ML-r²SCAN predicts that lithium selenide (Fm-3m, no. 225) has a below-bandgap Fresnel reflectance of 0.111. ML-r²SCAN predicts that MgInGaSe2S2 (P-1) has a below-bandgap Fresnel reflectance of 0.157. ML-r2SCAN and r2SCAN+rVV10 predicts that BaCa2SbN (P-1) has a below-bandgap Fresnel reflectance of 0.232. ML-HSE06 predicts that RbBiS2 (P63/mmc) has a below-bandgap Fresnel reflectance of 0.199. ML-HSE06 gives Bi8HgZn3Te14 (P1, no. 1) a below-bandgap Fresnel reflectance of 0.355. ML-r²SCAN gives potassium tetrafluoroindate (Pbcn, no. 60) a below-bandgap Fresnel reflectance of 0.0328. ML-r²SCAN gives potassium metagermanate (P2_1/c, no. 14) a below-bandgap Fresnel reflectance of 0.0548. ML-HSE06 predicts that Te7As2O24 (P-3, no. 147) has a below-bandgap Fresnel reflectance of 0.116. ML-r²SCAN gives Ca3La3Mo2N9 (Pmn21) a below-bandgap Fresnel reflectance of 0.175. ML-r2SCAN and PBEsol+U gives In2CoS4 (Cccm, no. 66) a below-bandgap Fresnel reflectance of 0.209. ML-HSE06 gives Se2SnTeO8 (Cmmm, no. 65) a below-bandgap Fresnel reflectance of 0.134. ML-r2SCAN+U and HSE06 gives Ag2MnCrO6 (P-1) a below-bandgap Fresnel reflectance of 0.200. ML-HSE06 gives Ca2NI (R-3m, no. 166) a below-bandgap Fresnel reflectance of 0.146. ML-HSE06 gives Eu2CN2Br2 (P4/nnc, no. 126) a below-bandgap Fresnel reflectance of 0.099. ML-HSE06 predicts that Bi2La4Se9 (P1, no. 1) has a below-bandgap Fresnel reflectance of 0.259. ML-PBEsol predicts that Gd2BaO4 (Pnma, no. 62) has a below-bandgap Fresnel reflectance of 0.135.